Estimates, from a fitted model

Columns: ML-estimated thermal conductivity [W/(m K)]; ML-estimated highest optical phonon frequency [cm^-1]
Ti₂Pt: 16, 319
Ga₀.₇₅In₀.₂₅As (F4̄3m): 11, 263
Ba₀.₃₄Mg₀.₆₆SnO₃ (Pnma): 4.8, 751
In₂BaGeSe₆: 0.54, 285
SrFBaAsSe₃: 0.69, 349
RhNiGa₂Cl₁₁: 1.1, 427
Co₂O₃: 17, 675
CaTlSbSe3: 0.59, 220
Rb4SnAs6: 0.71, 270
Sn₂Sr₃S₇: 1.1, 366
Cu2Mo9Se11 (R-3): 1.7, 319
BiLiTe₂: 0.70, 203
AgNaS: 0.9, 239
PrLi₃Cl₆: 1.0, 307
Ag₁.₃Tl₀.₇GeS₃ (Cmc2₁): 0.29, 425
Nd₂MgSe₄: 1.6, 246
Sr₁₁RbP₆F₅: 1.3, 314
Ge3PdSe4: 1.8, 251
PbNa₂O₃: 2.9, 489
Ag₂ZnLuO₆: 3.2, 642
BiCuSe₀.₄S₀.₆Cl₂: 0.71, 322
CsGdW₂O₈: 2.5, 925
PdNiCa₃O₆: 2.2, 628
Na₁.₁Sr₁.₉CdSb₂: 1.0, 187